Ca2Cu4Ge3Bi (P-4m2); ML-r2SCAN; G 30 GPa
YHgInS4 (Imma), neutral Hg vacancy, Hg-rich; ML-r2SCAN; formation enthalpy 2.6 eV
NiTe2/1L-h-BN; ML-r²SCAN+rVV10; work of separation without relaxation 0.3 J/m^2
tetragonal LaLiAu2 (I4/mmm); ML-r2SCAN; formation energy -0.7 eV per atom
Rh/AlGaAs2 (001) metal-semiconductor junction; ML-r2SCAN; interface energy E_int -0.2 J/m^2
tetragonal Sc7TiSeS7 (I4mm); ML-r2SCAN; bulk modulus B 101 GPa
amorphous SnBaZnOx (Sn:Ba:Zn = 66:29:5); ML-r²SCAN with HSE06's shift (remark: a learned potential made the glass; this method failed a lab check); predicted optical band gap (Tauc) 2.8 eV
cubic CaO (100)/tetragonal ZnSnAs2 (110) junction; ML-r²SCAN+rVV10 with HSE06 band edges; valence band offset (CaO relative to ZnSnAs2) -1.9 eV
monoclinic CaPbF5 (C2/c); ML-r²SCAN+U and HSE06; electronic contribution to the dielectric constant 2.4
triclinic Sr2AuSb (P1); ML-HSE06; predicted band gap E_g 0.7 eV
monoclinic MnAgGe2O6 (C2/c); ML-r2SCAN; hole effective mass 5 mₑ
amorphous Ge–As–Te (15 at.% Ge, 36 at.% As and 49 at.% Te); ML-r²SCAN with HSE06's shift (remark: a learned potential made the glass; this method failed a lab check); predicted optical band gap (Tauc) 0.7 eV
orthorhombic MnFe2V5 (Fmm2); ML-r2SCAN; bulk modulus B 132 GPa
hexagonal Ti3Fe2Zn3 (P-62m); ML-r2SCAN; plasma frequency 3.4 eV
tetragonal Cr3RuRh4 (I4/mmm), Cr/Rh site exchange, charge: 0; ML-r2SCAN; total energy change on exchanging the positions of two nearby atoms 0.5 eV
hexagonal KPO3NH3 (P6_3), point defect V_H; ML-HSE06 (remark: further charges may be stable); (-1/0) charge transition level above the VBM 2.2 eV